A fitted model's guesses for known or invented materials (not simulated directly).

* Ca2SrBa9(101) surface [P4/mmm]: ML-r²SCAN surface energy γ 0.34 J m⁻²
* NaPN2(110) surface [I-42d], from the bulk band edges: ML-r²SCAN ionization energy 5.80 eV
* Nb(100)/1L-h-BN contact: ML-r2SCAN+rVV10 unrelaxed W_sep 1.08 J m⁻²
* interface of β-AlIn0.25Ga0.75O3 with β-AlIn0.5Ga0.5O3, (010) orientation, at the in-plane lattice constant of β-In0.25Ga1.75O3: an ML model of a dielectric-dependent hybrid + spin-orbit coupling (remark: this method failed a lab check) conduction band offset of β-AlIn0.5Ga0.5O3 with respect to β-AlIn0.25Ga0.75O3 -0.51 eV
* TiZr2Lu5N8 [R-3m]: ML-r²SCAN E_form -1.98 eV/atom
* Tl in Co at 450 K: ML-r²SCAN grain-boundary segregation free energy ΔG_seg -0.94 eV
* a-As11Sb28Se61: an ML model of a learned potential density 4.95 g/cm^3
* BaMg2As2(0001) (P-3m1) on top of BaO2H2(001) (P21/c): ML-r2SCAN+rVV10 with HSE06 band edges valence band offset of BaMg2As2 with respect to BaO2H2 3.75 eV
* YbRbS2 [P21212]: ML-PBEsol E_form -1.65 eV/atom
* PdNiTi6 [F4132]: ML-r²SCAN G 44.8 GPa
* Tl(10-10)/1L-HfSe2 contact: ML-r2SCAN+rVV10 unrelaxed W_sep 0.48 J m⁻²
* a-Hf0.59Sr0.41O1.156N0.289: ML-r2SCAN+rVV10 (remark: a learned potential made the glass) density 7.28 g/cm^3
* RuS3Cl8 [P-1]: ML-r2SCAN+rVV10 (remark: without LO-TO splitting) ω_max(Γ) 522 cm-1
* amorphous Sb15Ge35Se50: ML-r2SCAN+rVV10 (remark: a learned potential made the glass) density 4.93 g/cm^3
* a-Si0.77Ta0.19B0.04O1.059N0.677: ML-r2SCAN+rVV10 (remark: a learned potential made the glass) density 3.96 g/cm^3
* YLiSiO4(013) surface [Pnma]: ML-r²SCAN ionization energy 6.14 eV
* 2L-Ti2NbTe2: ML-r2SCAN+rVV10 (remark: this method failed a lab check) separation energy per unit area 0.399 J m⁻²
* Ba3GeO [Pnma], vacancy-mediated barium self-diffusion, ion charge: 2, path: the easiest: ML-r2SCAN+rVV10 on a learned potential's paths migration barrier 0.45 eV
* Ca2VN3 [Cmce], (021) surface, from the bulk band edges: ML-r²SCAN ionization energy 3.23 eV
* Pt3Co4Sc(0001) surface [R-3m]: ML-r²SCAN surface energy γ 1.47 J m⁻²
* NiZn on AlGaN2(000-1): ML-r²SCAN interface energy 1.85 J m⁻²
* InScLa6O12 [R3m]: ML-r²SCAN me* 0.64 m_e
* Rh3La4 [I-43d]: ML-r²SCAN plasma frequency ωp 2.46 eV
* Pnma Sr2Si(100) on I-42d AgAlS2(101): ML-r2SCAN+rVV10 with HSE06 band edges valence band offset of Sr2Si with respect to AgAlS2 2.11 eV